Estimated by a model fitted to DFT

formula; space group; case; theory; result
wurtzite GaN; -; substitutional Te on the N site in the first coordination shell of one Lu atom in place of a host Ga atom; ML-HSE06; binding energy associated with Lu_Ga(0) + Te_N(+1) → Lu_Ga–Te_N(+1) -0.03 eV
theta-Al2O3; -; bromine replacing an oxygen atom paired with oxygen substituting for aluminum; ML-predicted HSE06; binding energy with pair and constituents neutral 5.56 eV
InGaZnO4; P2/m; Ba on the Ga sublattice and substitutional Al on the Ga site side by side, an ordered alloy; estimated HSE06; neutral binding energy 0.21 eV
monoclinic HfO2; P21/c; Y_Hf-Fe_i complex; surrogate HSE06; charge-neutral pair binding energy 3.6 eV
cubic In2O3; -; O at an interstitial site with a single K interstitial as its nearest neighbour; ML-predicted HSE06; fixed-charge binding energy (q = +2) -0.17 eV
low quartz (SiO2); -; complex of arsenic on the silicon site and strontium in place of one silicon atom; ML-HSE06; neutral complex dissociation energy 3.89 eV
Hf0.5Zr0.5O2 in hafnia's polar orthorhombic form, with Hf and Zr in alternate (001) planes; -; nearest-neighbor pair of La replacing a Zr atom and a Ga atom occupying a Zr site; ML-HSE06; binding energy for all-neutral constituents 1.09 eV
zinc-blende SiGe; F-43m; one Mg atom in place of a host Si atom with interstitial Na as its nearest neighbour, an ordered alloy; estimated HSE06; binding energy of the complex formed via Mg_Si(-2) + Na_i(+1) → Mg_Si–Na_i(-1) 0.87 eV
bulk 2H-WSe2; -; single H interstitial in the first coordination shell of a single Na atom replacing W; surrogate HSE06; binding energy associated with Na_W(-3) + H_i(+1) → Na_W–H_i(-2) 1.72 eV
rutile (TiO2); -; Be_Ti-Nb_Ti complex; ML-estimated HSE06; pair binding energy at total charge +1 0.21 eV
diamond cubic Si; -; complex of Cu at an interstitial site and the V_Si defect at nearest-neighbour separation; surrogate HSE06; binding energy of the 0 complex 1.69 eV
cubic BAs; -; O_i-O_i complex; ML-predicted HSE06; binding energy of the 0 complex 0.62 eV
zinc-blende AlAs; F-43m; indium substituting for aluminum next to an extra, interstitial oxygen atom; surrogate HSE06; binding energy of the pair in charge state 0 -0.02 eV
β-Ga2O3; -; carbon replacing an oxygen atom paired with an extra, interstitial oxygen atom; ML-HSE06; neutral complex dissociation energy 2.03 eV
rock-salt MgO; -; Y substituting for Mg adjacent to F occupying one O site; ML-predicted HSE06; binding energy with the Fermi level at mid-gap -0.57 eV
β-Si3N4; -; nearest-neighbour configuration of In occupying one Si site and the N_i defect; ML-estimated HSE06; pair binding energy (In_Si(0) + N_i(+1) → In_Si–N_i(+1)) 1.3 eV
zircon, ZrSiO4; -; In_Zr-V_Si pair; ML-predicted HSE06; binding energy, neutral complex from neutral partners 0.85 eV
monoclinic ZrO2; -; Li substituting for Zr as a nearest neighbour of Ge on the Zr sublattice; ML-predicted HSE06; neutral-state association energy 0.75 eV
cubic Y2O3; Ia-3; Ba occupying one Y site and an interstitial O atom side by side; estimated HSE06; energy gain upon Ba_Y(-1) + O_i(+1) → Ba_Y–O_i(0) 0.82 eV
diamond; -; complex of Te occupying one C site and a single Cr interstitial at nearest-neighbour separation; surrogate HSE06; pair binding energy (Te_C(+1) + Cr_i(+1) → Te_C–Cr_i(+2)) 0.82 eV
2H-MoS2; P63/mmc; Cu at a site normally held by Mo adjacent to the Zn_Mo substitutional defect; ML-predicted HSE06; neutral binding energy 0.89 eV
zinc-blende GaAs; -; B on Ga's site next to interstitial Be; surrogate HSE06; binding energy associated with B_Ga(0) + Be_i(0) → B_Ga–Be_i(0) 0.67 eV
hafnon, HfSiO4; -; B on Si's site next to Mg on Si's site; estimated HSE06; binding energy of the neutral pair 1.36 eV
alpha-SnO; P4/nmm; Be_Sn-C_O pair; ML-predicted HSE06; binding energy for E_F pinned at the valence band's top 2.6 eV
GaSb-I; -; nearest-neighbor pair of Sn substituting for Ga and a Mo atom occupying a Ga site; ML-predicted HSE06; binding energy of the pair in charge state 0 0.25 eV
hexagonal La2O3; P-3m1; first-neighbour pair formed by one C atom in place of a host O atom and a single In atom replacing La; estimated HSE06; pair binding energy at total charge +2 1.36 eV
4H-SiC; -; Al_Si-Mo_C complex; ML-HSE06; Fermi-level-dependent binding energy at the conduction band's bottom 0.29 eV
sphalerite-type CdTe; -; Al at a site normally held by Cd and the I-on-Te substitution on neighbouring sites; ML-predicted HSE06; binding energy, neutral complex from neutral partners -0.35 eV
rutile GeO2; -; substitutional C on the O site in the first coordination shell of the Na_Ge substitutional defect; ML-predicted HSE06; association energy for C_O(+2) + Na_Ge(-1) → C_O–Na_Ge(+1) 5.26 eV
wurtzite ZnO; -; one Ga atom in place of a host Zn atom immediately neighbouring As at a site normally held by Zn; estimated HSE06; binding energy (positive if they attract) (As_Zn(+1) + Ga_Zn(+1) → As_Zn–Ga_Zn(+2)) -0.4 eV
2H-WS2; P63/mmc; Ti on W's site next to interstitial Co; surrogate HSE06; defect-pair binding energy for Ti_W(-1) + Co_i(+1) → Ti_W–Co_i(0) 0.79 eV
CuAu-type InGaAs2; -; boron in place of one indium atom paired with bromine at an arsenic site, an ordered alloy; surrogate HSE06; binding energy for all-neutral constituents 0.04 eV